Surrogate-model predictions

Compound  Symmetry  Case  Functional  Remark  Result
TiO2  P42/mnm  vacancy-assisted F on O sites (with V_O) [+3], rutile  ML-r2SCAN  -  migration barrier 1.03 eV
monoclinic ZrO2  -  Cl on O's site next to In on Zr's site  ML-predicted HSE06  shallow levels aren't counted  position of the -1/-2 level above the VBM 4.99 eV
4H-SiC  -  Se_C-C_i pair  ML-predicted HSE06  shallow levels aren't counted  energy of the +1/0 transition above the valence band top 1.18 eV
zinc-blende ZnS  -  Cd substituting for Zn next to the Cu-on-Zn substitution  estimated HSE06  -  fixed-charge binding energy (q = -1) 0.09 eV
ZnO  P63mc  Co_i [+1], wurtzite  ML-predicted r2SCAN  -  rate-limiting migration barrier 0.77 eV
cubic diamond (C)  -  Sc in place of one C atom next to a Sn atom occupying a C site  ML-estimated HSE06  -  binding energy (positive if they attract) (Sc_C(-1) + Sn_C(0) → Sc_C–Sn_C(-1)) -0.69 eV
wurtzite GaN  -  Re at a site normally held by Ga and a single Li interstitial on neighbouring sites  ML-HSE06  shallow levels aren't counted  E(+1/0) − E_VBM 2.42 eV
bixbyite In2O3  Ia-3  Cl on O's site next to S on O's site  ML-HSE06  -  binding energy (attraction positive) for Cl_O(+1) + S_O(+4) → Cl_O–S_O(+5) -0.87 eV
AlN  P63mc  migration of interstitial Fe, wurtzite, charge +1  surrogate r2SCAN  -  migration barrier 1.21 eV
silicon  -  Cr interstitial next to a Cu atom at an interstitial site  ML-HSE06  -  pair binding energy (Cr_i(+1) + Cu_i(0) → Cr_i–Cu_i(+1)) 0.58 eV
polar orthorhombic HfO2  -  I on O's site next to Sr on Hf's site  ML-predicted HSE06  shallow levels aren't counted  +1/-1 thermodynamic level (from VBM) 1.58 eV
rock-salt MgO  -  O-site Cl with an adjacent O vacancy carrying total charge +1  estimated r2SCAN  -  migration barrier 4.62 eV